Estimated by a model fitted to DFT

{"compound": "Pm-3m CoAl(110) on R-3m Ba2NF(01-12)", "method": "ML-r²SCAN+rVV10", "remark": "this method failed a lab check: work of separation", "work per unit area to separate the interface into two free surfaces [J/m²]": 0.74}
{"compound": "SrF2 (111)/La2O2S (0001)", "method": "ML-r²SCAN+rVV10", "work per unit area to separate the interface into two free surfaces [J/m²]": 1.27}
{"compound": "ScRh3 (110)/orthorhombic CsPbBr3 (010)", "method": "ML-r²SCAN+rVV10", "remark": "this method failed a lab check: work of separation", "work per unit area to separate the interface into two free surfaces [J/m²]": 1.76}
{"compound": "Be (0001)/GaSb (110)", "method": "ML-r²SCAN+rVV10", "remark": "this method failed a lab check: work of separation", "work per unit area to separate the interface into two free surfaces [J/m²]": 1.18}
{"compound": "V3Si (110)/TaSi2 (10-10)", "method": "ML-r²SCAN+rVV10", "work per unit area to separate the interface into two free surfaces [J/m²]": 5.74}
{"compound": "ZrTe (10-11)/GaGeTe (0001)", "method": "ML-r²SCAN+rVV10", "remark": "this method failed a lab check: work of separation", "work per unit area to separate the interface into two free surfaces [J/m²]": 0.89}
{"compound": "Ir3Si4 (100)/LaRh2 (100)", "method": "ML-r²SCAN+rVV10", "work per unit area to separate the interface into two free surfaces [J/m²]": 3.84}
{"compound": "LaSn3 (110)/Nb2Se3 (10-1)", "method": "ML-r²SCAN+rVV10", "work per unit area to separate the interface into two free surfaces [J/m²]": 1}
{"compound": "P42/mnm GeO2(101) on R-3c NdAlO3(0001)", "method": "ML-r²SCAN+rVV10", "work per unit area to separate the interface into two free surfaces [J/m²]": 1.47}
{"compound": "HoTl (110)/cubic CdSe (110)", "method": "ML-r²SCAN+rVV10", "remark": "this method failed a lab check: work of separation", "work per unit area to separate the interface into two free surfaces [J/m²]": 1.36}
{"compound": "P63/mmc CuS(0001) on Cmmm Nb5B6(010)", "method": "ML-r²SCAN+rVV10", "work per unit area to separate the interface into two free surfaces [J/m²]": 3.8}
{"compound": "Mg (10-10)/Nd2O2Te (103)", "method": "ML-r²SCAN+rVV10", "remark": "this method failed a lab check: work of separation", "work per unit area to separate the interface into two free surfaces [J/m²]": 0.78}
{"compound": "NbSi2 (10-10)/PtP2 (110)", "method": "ML-r²SCAN+rVV10", "remark": "this method failed a lab check: work of separation", "work per unit area to separate the interface into two free surfaces [J/m²]": 2.8}
{"compound": "fcc Co (110)/Mo2C (101)", "method": "ML-r²SCAN+rVV10", "work per unit area to separate the interface into two free surfaces [J/m²]": 4.76}
{"compound": "CaF2 (110)/Li2AgSb (110)", "method": "ML-r²SCAN+rVV10", "work per unit area to separate the interface into two free surfaces [J/m²]": 0.96}
{"compound": "monoclinic MoO2 (100)/Zn2PN3 (100)", "method": "ML-r²SCAN+rVV10", "remark": "this method failed a lab check: work of separation", "work per unit area to separate the interface into two free surfaces [J/m²]": 2.17}